These calculated values have been blurred a little, so none is exact.

The predicted charge-state transition level (3-/2-) referenced to the VBM for C on O's site next to a vacancy of O in monoclinic HfO2 (P21/c) (remark: at or just beyond a band edge in HSE06), using approximate HSE06, is 6.1 eV.
For Sn migration by the vacancy mechanism in Ag (Fm-3m, fcc, on Ag's site, paired with a vacancy of Ag), we find the approximate r2SCAN dopant–vacancy binding energy (positive for a bound pair) to be about 0.19 eV.
For the hole barrier from Mo₀.₂₅W₀.₇₅S₂ into PtSe₂ for 1L-PtSe₂/1L-MoₓW₁₋ₓS₂ (x = 0.25) (remark: this method failed a lab check: barrier for holes), the approximate r²SCAN+rVV10 with HSE06 band edges value is about -0.71 eV.
With approximate PBE0, the association energy (> 0 is attractive) for (C_N–O_N)²⁺ formed from C_N⁺ + O_N⁺ for C on N's site next to O on N's site in wurtzite AlN (P63mc) is -0.31 eV.
The migration energy for two-dimensional diffusion in the (0 0 1) plane for Crᵢ migration in hexagonal zinc oxide (ZnO) (P6₃mc, no. 186, wurtzite, 3+ charge state, unpaired electrons: 3), according to approximate HSE06, is 1.13 eV.
Going by approximate HSE06, the charge-state transition level (0/+) referenced to the VBM for the Ba–Cu complex (Ba_Hf–Cuᵢ) in baddeleyite-type HfO₂ should be 1.17 eV.
The approximate r2SCAN prediction for the metastable charge-state transition level (2-/-) referenced to the VBM of the Li–Li complex (Li_Zn–Li_Zn) in sphalerite ZnSe is -0.01 eV.
With exchange and correlation described by approximate HSE06, the migration energy for two-dimensional diffusion in the (0 0 1) plane for Sᵢ migration in tetragonal tin oxide (SnO) (P4/nmm, no. 129, tetragonal, neutral charge state) is 1.48 eV.
